Compound & Space group & Case & Functional & Remark & Result \\
\hline
rhombohedral MgSrSbCl & R-3m & - & ML-r2SCAN+rVV10 & - & hole mass 0.90 m_e \\
junction between β-(Al$_{0.375}$Ga$_{0.625}$)$_{2}$O$_{3}$ and β-(Al$_{0.625}$Ga$_{0.375}$)$_{2}$O$_{3}$ on a (001) β-Ga$_{2}$O$_{3}$ substrate & - & - & an ML model of a dielectric-dependent hybrid with spin–orbit coupling & this method failed a lab check & hole barrier from the first layer into the second 0.14 eV \\
tetragonal GaMnSi & I4mm & point defect V$_{Si}$, growth conditions giving the lowest defect formation energy & ML-r2SCAN with HSE06 band edges & further charges may be stable & formation energy with Fermi level in mid gap 1.77 eV \\
a-Y$_{48}$Ge$_{42}$Si$_{5}$Se$_{5}$ & - & - & ML-DFT-r2SCAN & a learned potential made the glass & static dielectric constant 18.2 \\
Fm-3m Co(111) on I-43d Bi4Ge3O12(100) & - & - & ML-r2SCAN+rVV10 with HSE06 band edges & this method failed a lab check & electron barrier 2.12 eV \\
monoclinic WSn$_{3}$Cu$_{8}$Si$_{4}$Te$_{8}$S$_{8}$ & C2 & - & ML-DFT-HSE06 & - & predicted band gap 0.88 eV \\
monoclinic Ru$_{3}$Zr$_{2}$BaN$_{9}$ & Pm & - & ML-DFT-HSE06 & - & predicted band gap 0.00 eV \\
monoclinic Pt$_{2}$Ca$_{6}$O & P2$_{1}$/c & - & ML-DFT-r2SCAN & - & bulk modulus 43.7 GPa \\
orthorhombic LiB$_{3}$O$_{5}$(210)/cubic CaF$_{2}$(111) heterointerface & - & - & ML-r2SCAN+rVV10 with HSE06 band edges & - & valence offset (film less substrate) 1.37 eV \\
rhombohedral VTaP$_{2}$ & R-3m & - & ML-DFT-r2SCAN & - & energy of formation -0.82 eV per atom \\
WSi2N4 & R3m & - & ML-DFT-r2SCAN & - & electronic permittivity by r2SCAN 6.26 \\
Ag2HgGeTe2S2 & C2 & Li on Hg's site & ML-DFT-HSE06 & further charges may be stable & transition level above valence band (0/-1) 0.04 eV \\
BaSrYCdB24 & I4/mmm & - & ML-DFT-r2SCAN & - & plasma frequency 2.91 eV \\
β-Al1.25Ga0.75O3/β-Al0.5In0.25Ga1.25O3 on β-Ga2O3(−201) & - & - & an ML model of a dielectric-dependent hybrid with spin–orbit coupling & this method failed a lab check & hole barrier from the first layer into the second -0.42 eV \\
amorphous Hf84Ba16 oxide & - & - & ML-r2SCAN+rVV10 & a learned potential made the glass & density 8.58 g/cm³ \\
tetragonal Ir$_{3}$Nb$_{9}$Se$_{8}$S$_{16}$ & I4/mmm & - & ML-r2SCAN+rVV10 & - & bulk modulus 47.8 GPa \\